# Estimates from a network trained on simulations for possibly hypothetical materials (not calculations)

1. MnCo7 (Fmm2): ML-DFT (r2SCAN) absorptive part of the interband relative permittivity at 5 eV 5.22
2. monoclinic Ga8ZnAg2 (C2/m): ML-DFT (r2SCAN) absorptive part of the interband relative permittivity at 5 eV 3.22
3. trigonal Fe2TiAs2 (P-3m1): ML-DFT (r2SCAN) absorptive part of the interband relative permittivity at 5 eV 9.1
4. Ti8IrPd3 (P4/mmm): ML-DFT (r2SCAN) absorptive part of the interband relative permittivity at 5 eV 10.5
5. cubic YbGe (Fm-3m): ML-DFT (r2SCAN) absorptive part of the interband relative permittivity at 5 eV 8.05
6. monoclinic NiPdCa2 (P2_1/m): ML-DFT (r2SCAN) absorptive part of the interband relative permittivity at 5 eV 3.42
7. Sc5GaAg6 (Immm): ML-DFT (r2SCAN) absorptive part of the interband relative permittivity at 5 eV 7.11
8. monoclinic InY6Ge2S3 (C2/m): ML-r2SCAN+rVV10 absorptive part of the interband relative permittivity at 5 eV 6.70
9. CuGa3Ir12 (P4/mmm): ML-DFT (r2SCAN) absorptive part of the interband relative permittivity at 5 eV 7.62
10. orthorhombic Ga2PtV3 (Cmmm): ML-DFT (r2SCAN) absorptive part of the interband relative permittivity at 5 eV 9.8
11. TaCrCo6Te7 (Amm2): ML-r2SCAN+rVV10 absorptive part of the interband relative permittivity at 5 eV 7.82
12. Sc5Al4 (P63/mcm): ML-DFT (r2SCAN) absorptive part of the interband relative permittivity at 5 eV 9.3
13. cubic HgCaSi (F-43m): ML-DFT (r2SCAN) absorptive part of the interband relative permittivity at 5 eV 5.34
14. Sc4CS3 (Cmmm): ML-DFT (r2SCAN) absorptive part of the interband relative permittivity at 5 eV 7.04
15. orthorhombic InRuSc (Cmcm): ML-DFT (r2SCAN) absorptive part of the interband relative permittivity at 5 eV 10.0
16. Sc3PtGe4 (Pmmm): ML-DFT (r2SCAN) absorptive part of the interband relative permittivity at 5 eV 10.1
17. hexagonal Sc5Ge4 (P6_3/mcm): ML-DFT (r2SCAN) absorptive part of the interband relative permittivity at 5 eV 11.2
18. hexagonal Ni6LiGe6 (P6/mmm): ML-DFT (r2SCAN) absorptive part of the interband relative permittivity at 5 eV 13.4
19. tetragonal RhLaSi3 (I4mm): ML-DFT (r2SCAN) absorptive part of the interband relative permittivity at 5 eV 10.0
20. monoclinic PtSnNi2La3 (C2/m): ML-DFT (r2SCAN) absorptive part of the interband relative permittivity at 5 eV 7.67
21. orthorhombic Sc4CaSrGe3O2 (Pmmm): ML-DFT (r2SCAN) absorptive part of the interband relative permittivity at 5 eV 6.72
22. RhZn2Sn (I4/mmm): ML-DFT (r2SCAN) absorptive part of the interband relative permittivity at 5 eV 10.8
23. monoclinic AlPd8P2 (C2/m): ML-DFT (r2SCAN) absorptive part of the interband relative permittivity at 5 eV 6.04
24. orthorhombic Pt2MoGe3 (Pmc2_1): ML-DFT (r2SCAN) absorptive part of the interband relative permittivity at 5 eV 13.9
25. tetragonal Al2TmSb2 (I4/mmm): ML-DFT (r2SCAN) absorptive part of the interband relative permittivity at 5 eV 8.15
26. La7YIn8Pd8Pt16 (R-3m): ML-DFT (r2SCAN) absorptive part of the interband relative permittivity at 5 eV 7.45
27. LaCe3Al5ZnSi7 (P3m1): ML-DFT (r2SCAN) absorptive part of the interband relative permittivity at 5 eV 10.2
28. Ca6Hf15VRh2Au15 (I-4m2): ML-DFT (r2SCAN) absorptive part of the interband relative permittivity at 5 eV 7.45
29. NiInBi (C2): ML-r2SCAN+rVV10 absorptive part of the interband relative permittivity at 5 eV 6.85
30. orthorhombic Sc4SiS2 (Cmcm): ML-DFT (r2SCAN) absorptive part of the interband relative permittivity at 5 eV 6.89
31. monoclinic Sr3Ge2Si4 (C2/m): ML-DFT (r2SCAN) absorptive part of the interband relative permittivity at 5 eV 8.11
32. cubic InTa3Hf15Si12C (P-43m): ML-DFT (r2SCAN) absorptive part of the interband relative permittivity at 5 eV 10.7